| formula | symmetry | method | result |
|---|---|---|---|
| ScGa3(AlO3)4 | R32 | ML-DFT-r2SCAN | electronic contribution to the dielectric constant 3.63 |
| AgKCdSnSe4 | I-4 | ML-DFT-r2SCAN | electronic contribution to the dielectric constant 6.46 |
| SrGa2Si2As2O11 | Pnma | ML-r2SCAN0 | electronic contribution to the dielectric constant 2.83 |
| Mo(TeO3)2 | Pa-3 | ML-DFT-r2SCAN | electronic contribution to the dielectric constant 5.24 |
| LaPaO4 | Fd-3m | ML-DFT-r2SCAN | electronic contribution to the dielectric constant 4.94 |
| Ho3Bi3Te3PtO20 | Pm | ML-DFT-r2SCAN | electronic contribution to the dielectric constant 4.97 |
| PbZrO3 | R3m | ML-DFT-r2SCAN | electronic part of the relative permittivity at the r²SCAN level 5.55 |
| FrCsPH2S6N | P312 | ML-r2SCAN and r2SCAN+rVV10 | electronic contribution to the dielectric constant 3.31 |
| Sr2Pb3O8 | C2/m | ML-DFT-r2SCAN | electronic contribution to the dielectric constant 4.20 |
| Lu3Ga5GeO14 | P321 | ML-DFT-r2SCAN | electronic contribution to the dielectric constant 3.69 |
| K2GeSe3 | P21/c | ML-DFT-HSE06 | electronic contribution to the dielectric constant 4.10 |
| NdTbGaAlO6 | P-1 | ML-r2SCAN and HSE06 | electronic contribution to the dielectric constant 3.94 |
| TlDyS2 | R-3m | ML-DFT-HSE06 | electronic contribution to the dielectric constant 6.43 |
| Na4Si18S37 | C2/c | ML-DFT-HSE06 | electronic contribution to the dielectric constant 4.10 |
| Ba2BiAlSe5 | Cmc21 | ML-r2SCAN and r2SCAN+rVV10 | electronic contribution to the dielectric constant 6.80 |
| C7H19CoN12 | P-1 | ML-DFT-r2SCAN | electronic part of the relative permittivity at the r²SCAN level 2.85 |
| Fe7Ge3S13 | Cc | ML-DFT-HSE06 | electronic contribution to the dielectric constant 7.02 |
| K7RbSn8Ge8O28 | P-1 | ML-DFT-r2SCAN | electronic contribution to the dielectric constant 3.42 |
| Ti5Mn5Pb4O24 | P212121 | ML-DFT-HSE06 | electronic contribution to the dielectric constant 5.98 |
| AgSbAsO6 | C2/c | ML-DFT-r2SCAN | electronic contribution to the dielectric constant 6.06 |
| Cs2C2O4 | Pbam | ML-DFT-r2SCAN | electronic part of the relative permittivity at the r²SCAN level 2.46 |
| WTe2 | R-3m | ML-DFT-r2SCAN | electronic part of the relative permittivity at the r²SCAN level 14.1 |
| Cu3AgSn2Hg2Te8 | P-1 | ML-r2SCAN and r2SCAN+rVV10 | electronic contribution to the dielectric constant 16.4 |
| UOF4 | R3m | ML-DFT-r2SCAN | electronic contribution to the dielectric constant 2.56 |